Estimates for ideal, clean interfaces

{"compound": "In₂Ge₂O₇(010) covered by Ni(100)", "method": "estimated r2SCAN+rVV10", "remark": "this method failed a lab check: work of separation", "work per unit area to separate the interface into two free surfaces [J/m^2]": 1.75}